# Surrogate-model predictions for real and hypothetical materials (not first-principles results)

* Ra2Mg2Nb2Ga4O15 [P1, no. 1]: ML-r²SCAN optical refractive index 1.94
* Am2MoO6 [I41/acd]: ML-HSE optical refractive index 2.16
* NaFe2Cl8 [C2/m, no. 12]: ML-r2SCAN+U+rVV10 and HSE06 optical refractive index 1.88
* HoOF [P4/nmm]: ML-r²SCAN optical refractive index 1.82
* AgPt2S3 [P-3m1, no. 164]: ML-r²SCAN optical refractive index 4.26
* KNaAl2H4Cl4 [Pnma, no. 62]: ML-r²SCAN optical refractive index 1.558
* K2FeSiO4 [Pmn21, no. 31]: ML-HSE06, on the structure from r2SCAN+U, of the electrons alone, at long wavelengths optical refractive index 1.640
* TlNi3O6 [C2/m, no. 12]: ML-r2SCAN+U and HSE06 optical refractive index 2.62
* CsNbN2 [Fd-3m, no. 227]: ML-HSE optical refractive index 2.43
* Tc3Ge3B4C2O18 [R-3, no. 148]: ML-HSE optical refractive index 2.02
* Na2CoO3 [Cmce]: ML-r2SCAN+U and HSE06 optical refractive index 1.94
* K6TeS2 [P31m, no. 157]: ML-r2SCAN, of the electrons alone, at long wavelengths optical refractive index 1.79
* LiBa4(AsO4)3 [P63]: ML-r2SCAN0, of the electrons alone, at long wavelengths optical refractive index 1.69
* La3ZnGaS7 [P63]: ML-HSE optical refractive index 2.45
* RaSr2Si2Te3O15 [C2/m, no. 12]: ML-r2SCAN, of the electrons alone, at long wavelengths optical refractive index 1.89
* BaY2Sc2O7 [P42/mnm, no. 136]: ML-r²SCAN optical refractive index 2.05